ML-r2SCAN predicts that GaN(10-10) covered by Yb3Si5 has an areal energy density of the interface of 0.93 J/m². ML-r2SCAN predicts that Mo2Ta6LaC8 in P-1, #2 has a bulk modulus of 256 GPa. ML-r2SCAN gives Cu3Ca2Si in P63/mmc, #194 a ΔHf of -0.25 eV atom⁻¹. ML-r2SCAN+rVV10 predicts that amorphous Nb57Mg32Hf11 oxide (remark: a learned potential made the glass) has an energy of formation ΔEf of -3.00 eV atom⁻¹.